Surrogate-model predictions

Task: estimate the ML-estimated DFT-r2SCAN result for Br(i) migration in zincblende gallium phosphide (q=-1).
Answer: migration barrier 0.89 eV

Q: What does surrogate DFT-r2SCAN give for Br(i) migration in rhombohedral yttrium oxyfluoride (q=-1)?
A: The migration barrier is 1.24 eV.

Q: What does estimated DFT-r2SCAN give for Cu migration by the interstitial mechanism in HfO2 (P21/c) (monoclinic, charge 0)?
A: The migration barrier is 1.91 eV.

Task: estimate the ML-DFT-r2SCAN result for the F–vacancy pair moving on the Te sublattice in zincblende cadmium telluride (q=+3).
Answer: migration barrier 1.15 eV

Task: estimate the surrogate DFT-r2SCAN result for the Nb–vacancy pair moving on the Zn sublattice in wurtzite zinc oxide (q=+1).
Answer: migration barrier 1.8 eV

Task: estimate the ML-DFT-r2SCAN result for Mo(i) migration in bixbyite indium(III) oxide (q=+3).
Answer: migration barrier 1.76 eV

Q: What does ML-predicted DFT-HSE06 give for the Si–vacancy pair moving on the O sublattice in hexagonal lanthana (q=0)?
A: The migration barrier is 2.2 eV.

Task: estimate the estimated DFT-HSE06 result for P migration by the vacancy mechanism in AlAs (F-43m) (zinc-blende, on As's site, paired with a vacancy of As, charge -1).
Answer: migration barrier 2.52 eV

Q: What does ML-estimated DFT-r2SCAN give for the Ru–vacancy pair moving on the N sublattice in rocksalt titanium nitride?
A: The migration barrier is 3.76 eV.

Q: What does surrogate DFT-r2SCAN give for Re(i) migration in zincblende boron arsenide (q=+1)?
A: The migration barrier is 2.42 eV.

Task: estimate the ML-DFT-HSE06 result for Ga migration by the interstitial mechanism in ZnTe (F-43m) (zinc-blende, charge +1).
Answer: migration barrier 0.97 eV

Task: estimate the estimated DFT-r2SCAN result for the I–vacancy pair moving on the O sublattice in zircon-type hafnium silicate (q=+1).
Answer: migration barrier 4.17 eV

Q: What does estimated DFT-r2SCAN give for vanadium migration by the interstitial mechanism in Si3N4 (P63/m) (β-phase, charge +1)?
A: The migration barrier is 0.63 eV.

Task: estimate the ML-estimated DFT-r2SCAN result for interstitial vanadium diffusion in α-quartz silica (q=0).
Answer: migration barrier 0.88 eV

Q: What does ML-predicted DFT-r2SCAN give for the Bi–vacancy pair moving on the Si sublattice in 3C-silicon carbide (q=+2)?
A: The migration barrier is 6.98 eV.

Task: estimate the ML-estimated DFT-HSE06 result for the Na–vacancy pair moving on the Ga sublattice in β-gallium(III) oxide (q=-5).
Answer: migration barrier 1.97 eV